# Estimates from a network trained on simulations for possibly hypothetical materials (not simulated directly)

crystal, theory, remark, Ec − EF at the interface [eV]
Rh2Sn on SiGe(001), ML-r²SCAN with HSE06 band edges, this method failed a lab check, 0.78
V3B2/GaN(0001), ML-r²SCAN with HSE06 band edges, this method failed a lab check, 0.55